Machine-learning estimates, not calculations

We ran ML-HSE06 on the 1NN complex of interstitial Co with a vacancy left by a missing Y atom in bixbyite Y2O3 and found that its binding energy (attraction positive) for v_Y(-3) + Co_i(+2) → v_Y–Co_i(-1) is 3.38 eV. When carbon on the nitrogen site next to substitutional copper on the gallium sublattice in wurtzite GaN is calculated with estimated HSE06, the binding energy (positive if they attract) (between neutral defects) is 1.07 eV. We ran estimated HSE06 on an extra, interstitial copper atom beside substitutional nitrogen on the boron sublattice in h-BN [P63/mmc] and found that its binding energy (positive if they attract) (N_B(0) + Cu_i(0) → N_B–Cu_i(0)) is 2.57 eV. When the Fe_Si-Ge_Si pair in beta-Si3N4 [P63/m] is calculated with ML-HSE06, the binding energy in the neutral charge state is 0.04 eV. We ran estimated HSE06 on Ca on Ga's site next to Mo on Ga's site in β-Ga2O3 and found that its defect-pair binding energy for Ca_Ga(-1) + Mo_Ga(+1) → Ca_Ga–Mo_Ga(0) is 0.53 eV. When the nearest-neighbour pair of interstitial N and Na occupying one In site in bixbyite In2O3 is calculated with surrogate HSE06, the energy gain upon Na_In(0) + N_i(+2) → Na_In–N_i(+2) is 2.35 eV. We ran ML-estimated HSE06 on a complex of an extra Hf atom between lattice sites and Li occupying one Hf site at nearest-neighbour separation in Hf0.5Zr0.5O2 in hafnia's polar orthorhombic form, with Hf and Zr in alternate (001) planes and found that its E_B (neutral) is 11.52 eV. We ran surrogate HSE06 on the Al_Sn-Cu_Sn complex in rutile SnO2 [P42/mnm] and found that its binding energy (positive if they attract) (Al_Sn(-1) + Cu_Sn(-1) → Al_Sn–Cu_Sn(-2)) is 0.17 eV. We ran ML-estimated HSE06 on Nb substituting for Al beside F replacing an O atom in θ-Al2O3 and found that its binding energy for all-neutral constituents is 1.26 eV. We ran ML-estimated HSE06 on substitutional I on the O sublattice next to I on the O site in monoclinic HfO2 and found that its energy released by the reaction I_O(+1) + I_O(+3) → I_O–I_O(+4) is 0.39 eV. We ran ML-estimated HSE06 on the Mn_i defect adjacent to B occupying one La site in rhombohedral LaAlO3 and found that its fixed-charge binding energy for B_La(0) + Mn_i(+1) → B_La–Mn_i(+1) is 2.15 eV. We ran ML-HSE06 on the 1NN complex of one Al atom in place of a host Si atom with the Be interstitial in silicon and found that its binding energy associated with Al_Si(-1) + Be_i(+2) → Al_Si–Be_i(+1) is 1.27 eV. When a N atom at an interstitial site beside Sb at a Zr site in monoclinic ZrO2 [P21/c] is calculated with ML-HSE06, the pair binding energy for a Fermi level at mid-gap is 0.57 eV. We ran ML-HSE06 on a hafnium atom occupying a titanium site paired with interstitial manganese in rutile TiO2 and found that its binding energy of the +2 complex is 0.04 eV. When the F_O-Li_i complex in bixbyite Sc2O3 is calculated with ML-estimated HSE06, the binding energy (positive if they attract) (F_O(-1) + Li_i(+1) → F_O–Li_i(0)) is 0.74 eV. We ran surrogate HSE06 on a hafnium atom occupying a lanthanum site next to an In_La substitution in hexagonal La2O3 and found that its charge-neutral pair binding energy is 0.39 eV. When N on the C site next to a Si_C substitution in cubic diamond (C) is calculated with ML-predicted HSE06, the pair binding energy (N_C(+1) + Si_C(0) → N_C–Si_C(+1)) is 1.14 eV. When a V_Ge vacancy paired with a missing Ge atom in rutile GeO2 [P42/mnm] is calculated with estimated HSE06, the neutral binding energy is 1.62 eV. When a nearest-neighbor pair of an O interstitial and Au replacing a Ge atom in diamond-cubic Ge [Fd-3m] is calculated with ML-predicted HSE06, the binding energy associated with Au_Ge(0) + O_i(0) → Au_Ge–O_i(0) is 0.45 eV. When a single Zr atom replacing Ga paired with a single Y atom replacing Ga at nearest-neighbour distance in crystalline InGaZnO4, with Ga and Zn ordered in rows is calculated with estimated HSE06, the neutral-state association energy is 0.15 eV. When a defect pair of a vanadium dopant on a silicon site and a silicon vacancy in zincblende SiGe (atomically ordered alloy) is calculated with estimated hybrid DFT (HSE06), the binding energy Eb for n-type limit, EF = Ec (> 0 is attractive) is 0.09 eV. We ran estimated HSE06 on interstitial Cu next to interstitial N in 4H-SiC and found that its binding energy of the complex formed via Cu_i(+1) + N_i(0) → Cu_i–N_i(+1) is 0.87 eV. We ran ML-HSE06 on La at a site normally held by Zn with a vacancy left by a missing O atom as its nearest neighbour in zincite (ZnO) and found that its binding energy of the pair in charge state +1 is 0.29 eV. When a complex of substitutional C on the O sublattice and Mg substituting for Zr in zircon (ZrSiO4) is calculated with ML-HSE06, the stabilization energy of the pair in C_O(-2) + Mg_Zr(-2) → C_O–Mg_Zr(-4) is -1.72 eV.